These calculated values have been blurred a little, so none is exact

According to approximate HSE, interstitial chromium (Cr_i) diffusion in rock salt MgO (1+ charge state, unpaired electrons: 5) has a three-dimensional migration energy of 0.1 eV.